Properties predicted by machine learning for known or invented materials:

RhSbSe (space group Pca2₁, No. 29)
functional: ML-r²SCAN
hole mass: 0.47 m_e

interface between Pd₃Pb and ZnS(001)
functional: ML-r²SCAN
interface energy: 0.97 J/m²

(101̄0)-oriented InGaTeO₆ surface (space group P321, No. 150), from the bulk band edges
functional: ML-HSE06
ionization potential: 9.45 eV

Cd₃ZnTe₄ (space group P4̄3m, No. 215), lithium interstitial (Liᵢ), in the growth that favours it most
functional: ML-r2SCAN+rVV10 with HSE06 band edges
remark: further charges may be stable
formation energy with Fermi level in mid gap: 0.17 eV